These calculated values have been blurred a little, so none is exact.

If approximate DFT-HSE06 is used for Be substituting for Al or Ga at the Al<sub>0.5</sub>Ga<sub>0.5</sub>As/GaAs(001) interface (1.56×10¹⁴ cm⁻²), the resulting E<sub>seg</sub> (relative to bulk Al<sub>0.5</sub>Ga<sub>0.5</sub>As) is about -0.13 eV.
Next is substitutional Sb on Ge or Si sites at the Si<sub>0.5</sub>Ge<sub>0.5</sub>/Si(001) interface (1.69×10¹⁴ cm⁻²) (remark: the alloy is an ordered stand-in), where approximate DFT-HSE06 puts the E<sub>seg</sub> (from bulk Si) at about -0.1 eV.
For Si replacing Al, Ga or In at the interface of In<sub>0.5</sub>Al<sub>0.5</sub>P grown on (001) In<sub>0.5</sub>Ga<sub>0.5</sub>P (1.55×10¹⁴ cm⁻²), the approximate DFT-r2SCAN E<sub>seg</sub> (relative to bulk In<sub>0.5</sub>Ga<sub>0.5</sub>P) is 0.0 eV.
For substitutional Sn on the Si site at the GaP/Si(001) interface (1.69×10¹⁴ cm⁻²), the E<sub>seg</sub> (from bulk Si) expected from approximate DFT-HSE06 is about 0.0 eV.
Checked the approximate DFT-r2SCAN E<sub>seg</sub> (relative to bulk Si<sub>0.5</sub>Ge<sub>0.5</sub>) for Sn in place of Ge or Si at the interface of Si0.5Ge0.5 on Ge(001) (1.55×10¹⁴ per cm²) (remark: the alloy is an ordered stand-in) and got about -0.06 eV.
The approximate DFT-HSE06 result for the E<sub>seg</sub> (relative to bulk In<sub>0.25</sub>Ga<sub>0.75</sub>As) of interstitial F at the In<sub>0.25</sub>Ga<sub>0.75</sub>As/GaAs(001) interface (1.56×10¹⁴ cm⁻²) is 0.02 eV.
